Estimated by a model fitted to DFT

ordered ferroelectric Hf$_{0.5}$Zr$_{0.5}$O$_2$, migration of the Cr interstitial, 2+ charge state / ML-predicted HSE06 / migration barrier 2.39 eV
wurtzite GaN (P63mc), S on N's site next to interstitial Cu / estimated HSE06 / binding energy (positive if they attract) (Fermi level at mid-gap) -0.35 eV
zinc oxide, Ge$_{\mathrm{Zn}}$-O$_{\mathrm{Zn}}$ associate / ML-estimated HSE06 / binding energy (positive if they attract) (Fermi level at the valence band's top) -1.08 eV
m-hafnium oxide, Mo$_{\mathrm{Hf}}$-V$_{\mathrm{O}}$ associate / ML-predicted HSE06 (remark: shallow levels aren't counted) / transition level above valence band (+3/+2) 2.72 eV
4H-silicon carbide, Bi$_{\mathrm{Si}}$-Mg$_{\mathrm{Si}}$ associate / estimated HSE06 / binding energy (positive if they attract) (Fermi level at the conduction band's bottom) -0.43 eV
aluminum arsenide, F$_{\mathrm{As}}$-Te$_{\mathrm{As}}$ associate / surrogate HSE06 (remark: shallow levels aren't counted) / transition level above valence band (+3/+1) 0.47 eV
indium phosphide, migration of the Nb interstitial, 1+ charge state / ML-r²SCAN / migration barrier 1.13 eV
cubic diamond (carbon), complex of a substitutional Sn dopant and a substitutional vanadium dopant / ML-estimated HSE06 / binding energy (positive if they attract) (between neutral defects) -0.23 eV
hafnium silicate (I4$_1$/amd), Nb$_{\mathrm{Hf}}$-F$_{\mathrm{i}}$ associate / ML-estimated HSE06 (remark: shallow levels aren't counted) / transition level below conduction band (+1/0) 6.26 eV
magnesium oxide, As$_{\mathrm{O}}$-Na$_{\mathrm{i}}$ associate / ML-estimated HSE06 / binding energy (positive if they attract) (As_O(+2) + Na_i(+1) → As_O–Na_i(+3)) -0.44 eV
theta-alumina, F$_{\mathrm{O}}$-Ge$_{\mathrm{Al}}$ associate / estimated HSE06 / binding energy (positive if they attract) (F_O(+1) + Ge_Al(-1) → F_O–Ge_Al(0)) 1.8 eV
SnO (P4/nmm), Pt migration by the interstitial mechanism, tetragonal, charge +1 / ML-estimated r²SCAN / migration barrier 0.78 eV
CaF2 (Fm-3m), Sr on Ca's site next to a vacancy of Ca / ML-HSE06 / binding energy (positive if they attract) (Sr_Ca(0) + v_Ca(0) → Sr_Ca–v_Ca(0)) 0.53 eV
cubic Y2O3 (Ia-3), interstitial K next to interstitial O / estimated HSE06 (remark: shallow levels aren't counted) / transition level above valence band (+2/+1) 0.47 eV
2H-tungsten disulfide (P6$_3$/mmc), Al$_{\mathrm{W}}$-Re$_{\mathrm{W}}$ associate / ML-estimated HSE06 / binding energy (positive if they attract) (Al_W(-3) + Re_W(+1) → Al_W–Re_W(-2)) 1.33 eV
hexagonal lanthanum oxide (P$\bar{3}$m1), Li$_{\mathrm{La}}$-P$_{\mathrm{La}}$ associate / ML-estimated HSE06 (remark: shallow levels aren't counted) / transition level above valence band (+3/+2) 0.42 eV
cuprite cuprous oxide, As$_{\mathrm{Cu}}$-V$_{\mathrm{O}}$ associate / ML-HSE06 (remark: shallow levels aren't counted) / transition level below conduction band (+2/+1) 1.5 eV
aluminum nitride, Ag$_{\mathrm{Al}}$-Mn$_{\mathrm{Al}}$ associate / ML-HSE06 / binding energy (positive if they attract) (between neutral defects) 1.19 eV
disilicon dinitride oxide (Cmc2$_1$), S$_{\mathrm{O}}$-Mn$_{\mathrm{i}}$ associate / ML-HSE06 / binding energy (positive if they attract) (Fermi level at the conduction band's bottom) 0.09 eV
monoclinic zirconia, Al$_{\mathrm{Zr}}$-O$_{\mathrm{i}}$ associate / ML-estimated HSE06 / binding energy (positive if they attract) (Al_Zr(-1) + O_i(-2) → Al_Zr–O_i(-3)) 0.05 eV
silicon, C$_{\mathrm{i}}$-Cl$_{\mathrm{i}}$ associate / ML-predicted HSE06 (remark: shallow levels aren't counted) / transition level above valence band (0/-1) 0.99 eV
BAs (F-43m), Lu migration by the vacancy mechanism, zinc-blende, on B's site, paired with a vacancy of B, charge -1 / surrogate r²SCAN / migration barrier 3.81 eV
gallium arsenide, La$_{\mathrm{Ga}}$-H$_{\mathrm{i}}$ associate / ML-predicted HSE06 (remark: shallow levels aren't counted) / transition level above valence band (+1/-1) 0.94 eV
alpha-quartz SiO2 (P3221), Be on Si's site next to Sc on Si's site / ML-HSE06 (remark: shallow levels aren't counted) / transition level above valence band (+1/0) 0.31 eV
gallium phosphide, Zn$_{\mathrm{Ga}}$-Zr$_{\mathrm{Ga}}$ associate / ML-HSE06 / binding energy (positive if they attract) (between neutral defects) 2.26 eV
tetragonal strontium titanate (I4/mcm), Ag$_{\mathrm{Sr}}$-Ga$_{\mathrm{Ti}}$ associate / surrogate HSE06 / binding energy (positive if they attract) (Fermi level at the conduction band's bottom) -0.05 eV
beta-Si3N4 (P63/m), Be on Si's site next to interstitial O / ML-estimated HSE06 (remark: shallow levels aren't counted) / transition level above valence band (+1/0) 0.21 eV
h-BN (P63/mmc), Re on B's site next to interstitial Cu / ML-HSE06 / binding energy (positive if they attract) (Fermi level at the valence band's top) -1.81 eV
zincblende Si$_{0.5}$Ge$_{0.5}$, Lu$_{\mathrm{Si}}$-Se$_{\mathrm{Si}}$ associate, chemically ordered alloy / estimated HSE06 / binding energy (positive if they attract) (between neutral defects) 1.05 eV
alpha-quartz germanium dioxide (P3$_1$21), V$_{\mathrm{Ge}}$-Li$_{\mathrm{i}}$ associate / estimated HSE06 (remark: shallow levels aren't counted) / transition level above valence band (-1/-3) 3.57 eV
CuAu-I ordered In$_{0.5}$Ga$_{0.5}$As (P$\bar{4}$m2), Mo$_{\mathrm{In}}$-P$_{\mathrm{Ga}}$ associate, chemically ordered alloy / ML-estimated HSE06 (remark: shallow levels aren't counted) / transition level above valence band (+1/0) 0.59 eV
rutile tin dioxide (P4$_2$/mnm), Be$_{\mathrm{Sn}}$-Zr$_{\mathrm{Sn}}$ associate / surrogate HSE06 / binding energy (positive if they attract) (Fermi level at the valence band's top) 0.51 eV